Approximate values: calculated results with some random noise added.

Modelling C on O's site next to a vacancy of O in monoclinic HfO2 (P21/c) with approximate HSE06, one finds that the metastable E(4+/3+) - E_VBM is 3.08 eV.
Within the approximate HSE06 approximation, the metastable E(3+/2+) - E_VBM for the chlorine–vacancy complex (Cl_Te–V_Te) in zinc blende ZnTe takes the value 1.3 eV.
Going by approximate HSE06, the metastable E(4+/3+) - E_VBM for the chlorine–oxygen complex (Cl_O–O_i) in alpha-aluminium oxide should be -0.41 eV.
Method: approximate r2SCAN; property: metastable E(1-/2-) - E_VBM; structure: the scandium–scandium complex (Sc_Hf–Sc_Hf) in hafnium dioxide (Pca21); value: 0.42 eV.
For the phosphorus–vacancy complex (P_Ge–V_O) in quartz-type germanium oxide (remark: P_Ge–v_O(+3) has rearranged away from the named sites; P_Ge–v_O(+3) may not be converged), the approximate r2SCAN metastable E(3+/2+) - E_VBM is 2.94 eV.
For the metastable E(0/1-) - E_VBM for the fluorine–hydrogen complex (F_O–H_i) in disilicon dinitride oxide (Cmc21) (remark: the host may rearrange around F_O–H_i(0)), the approximate HSE06 value is about 5.83 eV.
The approximate HSE06 result for the metastable E(0/1-) - E_VBM of the barium–calcium complex (Ba_Hf–Ca_Hf) in monoclinic hafnium dioxide (P21/c) (remark: the host may rearrange around Ba_Hf–Ca_Hf(0)) is about 2.7 eV.
The approximate HSE06 prediction for the metastable E(2+/1+) - E_VBM of the sulfur–nitrogen complex (S_O–N_i) in baddeleyite-type hafnium dioxide (remark: S_O–N_i(+1) can rearrange into a lower defect; S_O–N_i can rearrange into a lower defect; a level of S_O–N_i may be missing) is about 2.2 eV.
We report the approximate r2SCAN metastable E(2+/1+) - E_VBM for a nitrogen dopant on an oxygen site in rutile tin(IV) oxide (P42/mnm) as -0.4 eV.
Question: For a vacancy of Hf next to interstitial Li in monoclinic HfO2 (P21/c) (remark: the host may rearrange around v_Hf–Li_i(0)), what is the metastable E(0/1-) - E_VBM in approximate HSE06? Answer: about 1.58 eV.
